Predictions of a model fitted to DFT for known or invented materials (not simulated directly)

ML-r²SCAN run on Rh6AuZn5 (Immm), (011) surface finished: vacuum work function = 4.6 eV